Surrogate-model predictions

crystal & symmetry & case & theory & remark & result \\
\hline
Ga2O3 & - & interstitial Bi atoms in charge state +3, β-phase & ML-HSE06 & - & rate-limiting migration barrier 1.38 eV \\
AlN & - & Cd_int in charge state +2, wurtzite & estimated r2SCAN & - & migration barrier 1.02 eV \\
cubic BN & - & tantalum replacing a boron atom beside fluorine on the nitrogen site & surrogate HSE06 & shallow levels aren't counted & transition level for +1/0 relative to the VBM 3.62 eV \\
cubic Y2O3 & - & Ba substituting for Y immediately neighbouring a single Mg atom replacing Y & estimated HSE06 & shallow levels aren't counted & E(0/-1) − E_VBM 1.3 eV \\
HfO2 & P21/c & Mn in interstitial configuration in charge state 0, monoclinic & ML-r2SCAN & - & migration energy 2.64 eV \\
SiC & - & Ta_C–V_C pair, q = 0, 4H & ML-r2SCAN & - & migration energy 4.69 eV \\
zircon, ZrSiO4 & - & Hf on Si's site next to Lu on Si's site & ML-HSE06 & shallow levels aren't counted & 0/-1 level relative to the VBM 1.09 eV \\
CuAu-type InGaAs2 & - & Ba on the Ga sublattice and Al substituting for Ga side by side, an ordered alloy & surrogate HSE06 & - & binding energy, neutral complex from neutral partners 0.15 eV \\
HfZrO4 & Pc & Ag_Zr-Zr_i complex, an ordered alloy & ML-HSE06 & - & binding energy for Ag_Zr(-2) + Zr_i(+4) → Ag_Zr–Zr_i(+2) 2.45 eV \\
diamond (C) & - & complex of one F atom in an interstitial position and the Be-on-C substitution at nearest-neighbour separation & surrogate HSE06 & - & binding energy (positive if they attract) (Be_C(-2) + F_i(-1) → Be_C–F_i(-3)) -1.86 eV \\
wurtzite BeO & P63mc & O vacancy immediately neighbouring Hf occupying one Be site & ML-HSE06 & shallow levels aren't counted & ε(+2/+1) above the valence band maximum 5.23 eV \\
tetragonal SrTiO3 & I4/mcm & C on the O site next to Ca at a Ti site & ML-estimated HSE06 & - & binding energy (positive if they attract) (Fermi level at the host's own trapped hole's level) 0.09 eV \\
zinc-blende GaAs & F-43m & Si in place of one Ga atom paired with a F interstitial & ML-predicted HSE06 & - & binding energy when E_F lies at mid-gap 0.49 eV \\
cubic Sc2O3 & Ia-3 & Ge_Sc substitutional defect next to the Cu interstitial & estimated HSE06 & shallow levels aren't counted & thermodynamic charge transition level (-2/-3) from the valence band 5.67 eV \\
GaN & P63mc & Bi_i in the +1 charge state, wurtzite & ML-predicted r2SCAN & - & migration energy 1.46 eV \\
zinc-blende GaP & - & interstitial Co atom paired with H at an interstitial site at nearest-neighbour distance & ML-predicted HSE06 & - & neutral-state association energy 2.03 eV \\
α-quartz SiO2 & P3221 & nearest-neighbor pair of a Na_i interstitial and Y on the Si site & ML-predicted HSE06 & - & binding energy of the pair in charge state 0 1.41 eV \\
SiGe, ordered as zinc blende (the real alloy is random) & - & interstitial O atom carrying total charge -2 & surrogate HSE06 & - & kinetic barrier to long-range diffusion 1.92 eV \\
diamond cubic Si & - & vacancy of Si next to interstitial Cr & ML-HSE06 & - & stabilization energy of the pair in v_Si(0) + Cr_i(+1) → v_Si–Cr_i(+1) 2 eV \\
ZnTe & - & interstitially diffusing C in the 0 charge state, zinc-blende & ML-predicted r2SCAN & - & rate-limiting migration barrier 0.6 eV \\
TiO2 & I41/amd & O-site F with an adjacent O vacancy [+1], anatase & ML-estimated HSE06 & - & rate-limiting migration barrier 2.5 eV \\
beta-Si3N4 & P63/m & Ag on Si's site next to Ti on Si's site & ML-estimated HSE06 & - & fixed-charge binding energy for Ag_Si(-3) + Ti_Si(-1) → Ag_Si–Ti_Si(-4) -1.26 eV \\
orthorhombic Si2N2O & - & Al on the Si site paired with a Cl_N substitution & ML-HSE06 & - & neutral binding energy 3.8 eV \\
MgO & Fm-3m & one As atom in place of a host Mg atom next to Ti on the Mg sublattice & ML-HSE06 & - & binding energy of the pair in charge state -2 0.9 eV \\